Estimates for ideal, clean interfaces

With ML-estimated r²SCAN+rVV10, we obtain for a film of NiB(010) [Cmcm] on Mn2Au(001) [I4/mmm] a work of separation of 3.13 J m-2.